Machine-learning estimates, not calculations

Crystal	Space group	Case	Functional	Remark	Result
cubic diamond (carbon)	-	(As$_{\mathrm{C}}$–N$_{\mathrm{i}}$) defect complex	surrogate HSE06	shallow levels aren't counted	transition level below conduction band (+2/+1) 4.85 eV
bixbyite In2O3	Ia-3	Fe on In's site next to interstitial Li	ML-predicted HSE06	-	binding energy (positive if they attract) (Fe_In(0) + Li_i(+1) → Fe_In–Li_i(+1)) 0.11 eV
4H-silicon carbide	-	(O$_{\mathrm{C}}$–Cu$_{\mathrm{i}}$) defect complex	estimated HSE06	-	binding energy (positive if they attract) (O_C(0) + Cu_i(0) → O_C–Cu_i(0)) 1.71 eV
rutile titanium dioxide	P4$_2$/mnm	(C$_{\mathrm{Ti}}$–O$_{\mathrm{Ti}}$) defect complex	ML-HSE06	shallow levels aren't counted	transition level above valence band (-1/-2) 2.65 eV
monoclinic HfO2	P21/c	Ta on Hf's site next to Te on O's site	surrogate HSE06	shallow levels aren't counted	transition level above valence band (+1/0) 4.38 eV
zinc-blende GaAs	F-43m	Ni on Ga's site next to W on Ga's site	estimated HSE06	-	binding energy (positive if they attract) (Ni_Ga(-1) + W_Ga(+1) → Ni_Ga–W_Ga(0)) 0.29 eV
2H-molybdenum disulfide	-	(C$_{\mathrm{Mo}}$–Y$_{\mathrm{Mo}}$) defect complex	ML-predicted HSE06	shallow levels aren't counted	transition level above valence band (-2/-3) 1.1 eV
wurtzite gallium nitride	P6$_3$mc	(Nb$_{\mathrm{Ga}}$–Co$_{\mathrm{i}}$) defect complex	surrogate HSE06	-	binding energy (positive if they attract) (between neutral defects) 0.56 eV
ZrO2	P21/c	vanadium migration by the interstitial mechanism, monoclinic, charge +5	ML-predicted HSE06	-	migration barrier 1.92 eV
HZO	Pc	(Zn$_{\mathrm{Zr}}$–Fe$_{\mathrm{i}}$) defect complex, ordered alloy structure	ML-estimated HSE06	-	binding energy (positive if they attract) (Zn_Zr(0) + Fe_i(+4) → Zn_Zr–Fe_i(+4)) 1.37 eV
C54 titanium disilicide	-	tantalum–vacancy pair moving on the silicon sublattice	surrogate r2SCAN	-	migration barrier 1.63 eV
rutile tin dioxide	P4$_2$/mnm	(Sn$_{\mathrm{O}}$–Mn$_{\mathrm{i}}$) defect complex	estimated HSE06	shallow levels aren't counted	transition level above valence band (+8/+7) 0.18 eV
monoclinic gallium oxide	-	(Cu$_{\mathrm{Ga}}$–Zn$_{\mathrm{Ga}}$) defect complex	ML-estimated HSE06	-	binding energy (positive if they attract) (between neutral defects) 0.55 eV
hexagonal lanthanum oxide	P-3m1	(Al$_{\mathrm{La}}$–Sn$_{\mathrm{La}}$) defect complex	ML-HSE06	shallow levels aren't counted	transition level above valence band (+2/+1) 0.6 eV
corundum alumina	-	Ru$_{\mathrm{i}}$ migration, q = 0	ML-r2SCAN	-	migration barrier 2.27 eV
beta-Si3N4	P63/m	S on N's site next to Ti on Si's site	ML-estimated HSE06	shallow levels aren't counted	transition level above valence band (-2/-3) 5.73 eV
diamond-cubic Ge	Fd-3m	interstitial H next to interstitial N	ML-HSE06	-	binding energy (positive if they attract) (Fermi level at the conduction band's bottom) 1.64 eV
wurtzite aluminum nitride	-	He$_{\mathrm{i}}$ migration, q = +2	ML-predicted HSE06	-	migration barrier 1.91 eV
wurtzite beryllium oxide	P6$_3$mc	(N$_{\mathrm{O}}$–Ta$_{\mathrm{Be}}$) defect complex	estimated HSE06	-	binding energy (positive if they attract) (N_O(-1) + Ta_Be(0) → N_O–Ta_Be(-1)) 0.57 eV
zinc-blende SiGe	-	(B$_{\mathrm{Ge}}$–Cr$_{\mathrm{i}}$) defect complex, ordered alloy structure	ML-estimated HSE06	-	binding energy (positive if they attract) (Fermi level at the conduction band's bottom) 0.24 eV
zirconium silicate	I4$_1$/amd	(H$_{\mathrm{i}}$–Mn$_{\mathrm{i}}$) defect complex	surrogate HSE06	shallow levels aren't counted	transition level above valence band (+5/+4) 0.67 eV
diamond cubic silicon	Fd-3m	silver on a lattice site adjacent to interstitial vanadium	surrogate HSE06	shallow levels aren't counted	transition level above valence band (0/-1) 0.92 eV
zinc-blende ZnSe	-	scandium–vacancy pair moving on the zinc sublattice, q = -1	ML-estimated r2SCAN	-	migration barrier 1.5 eV
zinc-blende cadmium telluride	-	Zr$_{\mathrm{i}}$ migration, q = +1	surrogate r2SCAN	-	migration barrier 1.29 eV